ML estimates for known or invented materials (not first-principles results)

| Compound | Space group | Case | Method | Remark | Result |
|---|---|---|---|---|---|
| non-crystalline zinc aluminum indium oxide (Al/(Zn+Al+In) = 0.14, In/(Zn+Al+In) = 0.08) | - | - | ML-r2SCAN with HSE06's shift | a learned potential made the glass; this method failed a lab check | real part of the refractive index at 633 nm 1.988 |
| Na2Ta4O11 | R-3c | - | ML-r²SCAN | - | energy spacing of the two uppermost valence bands 0.002 eV |
| Hf6Ga3Ge5Al2Te2 | Cm | - | ML-r2SCAN+rVV10 | - | volume 18.9 A^3/atom |
| cubic Ca(111) deposited on rhombohedral Bi4Te3(01-15) | - | - | ML-r2SCAN+rVV10 | - | shortest distance across the interface 2.94 Å |
| SrAu4Zn6 | P-6m2 | - | ML-r²SCAN | - | K/μ 5.11 |
| Mg3HfNi4 | P4/mmm | - | ML-r²SCAN | - | unscreened Drude plasma energy 4.79 eV |
| ordered SrTe0.2S0.8 | I4/m | 300 K | ML-r2SCAN+rVV10 | - | constant-volume volumetric heat capacity ρc_v 1.36 MJ/(m³ K) |
| Pd2Sn | Cmc21 | - | ML-r²SCAN | - | elastic modulus c66 43.8 GPa |
| VW4Se10 | R3m | 300 K | ML-r2SCAN+rVV10 | - | κph 39 W/m-K |
| Na3YbSc2F12 | I41/a | - | ML-r²SCAN | - | K 71 GPa |
| La6Mn5Ge | P6/m | - | ML-r²SCAN | - | universal anisotropy index (5G_V/GR + KV/KR − 6) 0.201 |
| Pb(001) on S-ended Ti2SC(0001) (211 MAX structure) | - | - | ML-r2SCAN+rVV10 | this method failed a lab check | work of adhesion (limited to the metal's work of cohesion) 0.90 J/m² |
| LiGaSi2As4 | R3 | Hf on Li's site | ML-r2SCAN+rVV10 with HSE06 band edges | further charges may be stable | (0/-) charge transition level below the CBM 0.04 eV |
| NiCu4Zn5 | P4/mmm | - | ML-r²SCAN | - | spectral width of the hyperbolic regime 0.000 eV |
| Ti3SiGa2O2 | P3m1 | - | ML-r²SCAN | - | Young's modulus 196 GPa |
| cubic AgCl(110)/cubic SnTe(110) | - | - | ML-r2SCAN+rVV10 with HSE06 band edges | - | CBO (film relative to the substrate) 0.31 eV |